compound  functional  remark  Young's modulus [GPa]
amorphous Na₃₂Sb₈Se₆₀  ML-r²SCAN+rVV10  a learned potential made the glass  21
amorphous Ta₀.₅₂Si₀.₃₅Al₀.₁₃O₂.₁₉₅  ML-r²SCAN+rVV10  a learned potential made the glass  76
amorphous Ge₄₁S₁₈Se₂₄Te₁₇  ML-r²SCAN+rVV10  a learned potential made the glass  24
amorphous Si₀.₆₄P₀.₁₉B₀.₁₇O₂.₀₁  ML-r²SCAN+rVV10  a learned potential made the glass  54
amorphous As₂₆Ge₂₀Te₅₄  ML-r²SCAN+rVV10  a learned potential made the glass  21
amorphous Si₀.₅₉Hf₀.₄₁O₂  ML-r²SCAN+rVV10  a learned potential made the glass  81
amorphous Y54Ni34Mg12 oxide  ML-r²SCAN+rVV10  a learned potential made the glass  109
a-(Al₂O₃)₀.₆₀₉(B₂O₃)₀.₂₀₉(GeO₂)₀.₁₈₂  ML-r²SCAN+rVV10  a learned potential made the glass  126
amorphous Ti₀.₄₅Sn₀.₄₁La₀.₁₄O₁.₉₃  ML-r²SCAN+rVV10  a learned potential made the glass  116
amorphous Hf44Si28Al18La10 oxide  ML-r²SCAN+rVV10  a learned potential made the glass  109
amorphous Si-H (50 at.% H, balance Si, 1.825 g/cm3)  ML-r²SCAN+rVV10  a learned potential made the glass  51
amorphous Ge52Sb21Se22S5  ML-r²SCAN+rVV10  a learned potential made the glass  43
amorphous Si76B24 oxynitride with 80% N  ML-r²SCAN+rVV10  a learned potential made the glass  209
amorphous H₀.₅₂C₀.₄₈ (1.526 g/cm3)  ML-r²SCAN+rVV10  a learned potential made the glass  54
amorphous Hf75Mg14Al11 oxide  ML-r²SCAN+rVV10  a learned potential made the glass  150
amorphous Te₀.₄₈Ti₀.₄₈Zr₀.₀₄O₂  ML-r²SCAN+rVV10  a learned potential made the glass  67